Output of a DFT surrogate for possibly hypothetical materials:

* rhombohedral Ca2La3Ge in #166: ML-DFT-r2SCAN vibrational free energy (200 K) -21 meV/atom
* rhombohedral Li2TaNbO6 in #146: ML-DFT-r2SCAN predicted least direct gap with spin-orbit coupling 4.0 eV
* Ca6As2ON in P4/mmm: ML-DFT-r2SCAN reflectance (dip in reflectance) 8 %
* hexagonal Ba4OBr6 in #186: ML-r²SCAN+rVV10 and r²SCAN total infrared intensity 2136 km/mol
* rhombohedral K2Ca3Ta2O9 in #146: ML-DFT-r2SCAN total infrared intensity 12160 km/mol
* tetragonal cesium neptunate in #139: ML-r²SCAN+U lead of parallel spins over the best other order -11 meV per magnetic atom
* TaTe2(20-1) [C2/m]/CoSn(0001) [P6/mmm] interface: ML-r²SCAN+rVV10 contact potential 0.2 eV
* trigonal BaSr(CO3)2(11-20) in #150: ML-DFT-r2SCAN tensile surface stress averaged over directions 0.3 N/m
* monoclinic MnN2F4 in #12: ML-r²SCAN+U+rVV10 gap slope with pressure 8 meV/GPa
* tetragonal ScV2P4 in #139: ML-DFT-r2SCAN interband ε2 (1.25 eV) 21
* tetragonal SrMnP2(105) in #139: ML-r²SCAN+rVV10 tensile surface stress averaged over directions 0.3 N/m
* tetragonal Mg2Ag9In in #123: ML-DFT-r2SCAN width of hyperbolic range 0.00 eV
* orthorhombic DyPtSi2 in #71: ML-DFT-r2SCAN resistivity times mean free path along best axis 17 ×10⁻¹⁶ Ω m²
* rhombohedral K4MgAs2 in #166: ML-DFT-HSE06 birefringence 0.18
* trigonal Y3Ag4In2Ga2 in #164: ML-DFT-r2SCAN reflectance (650 nm) 57 %
* RuB2(001) [Pmmn]/La2SiO5(10-1) [P21/c] interface, lattice match 2: ML-r²SCAN+rVV10 interface dipole 0.5 eV
* Mg2NiIr3Ge4 in P-4m2: ML-DFT-r2SCAN resistivity times mean free path 18 ×10⁻¹⁶ Ω m²
* monoclinic Cu6AlGe2 in #12: ML-DFT-r2SCAN states at the Fermi level 0.27 per eV per atom
* tetragonal MnIrSi2 in #123: ML-DFT-r2SCAN Debye temperature 456 K
* ZnIr3 in R-3m: ML-r²SCAN+rVV10 daylight through a 10 nm film 14 %
* RaAcFe2O5 in P21/c: ML-DFT-r2SCAN distance to the next conduction band 0.1 eV
* monoclinic HfAlGa3Pd6 in #8: ML-DFT-r2SCAN transverse sound speed 2.2 km/s
* monoclinic Y8Ge5 in #14: ML-DFT-r2SCAN resistivity times mean free path 60 ×10⁻¹⁶ Ω m²
* triclinic KInSe4Br4 in #2: ML-r²SCAN+rVV10 predicted least direct gap slope with log volume 0.8 eV
* tetragonal zinc silicon phosphide in #122, As-on-Si substitution (As_Si): ML-DFT-HSE06 (remark: further charges may be stable) transition level below conduction band (0/-1) 0.1 eV
* C14H11IN2S in P-1: ML-r²SCAN+rVV10 predicted band gap with spin-orbit coupling 2.6 eV
* trigonal Hf3RhGe2 in #143: ML-DFT-r2SCAN interband ε2 (5 eV) 11
* tetragonal Ni2Pd5Pt12Au2 in #123: ML-DFT-r2SCAN width of hyperbolic range 0.00 eV
* orthorhombic Mg9Co3Ge10Pt10 in #44: ML-DFT-r2SCAN lowest plasma frequency 2.6 eV
* amorphous Si26.1Al14.7O29.6N29.6: ML-r²SCAN+rVV10 (remark: a learned potential made the glass) mean coordination of the cations 4.1
* c-BN(110)/Re3B interface: ML-r²SCAN with HSE06 band edges (remark: this method failed a lab check) hole barrier 2.8 eV
* Pd2NbO2N3 in Cmcm: ML-DFT-HSE06 volume 13 Å³ per atom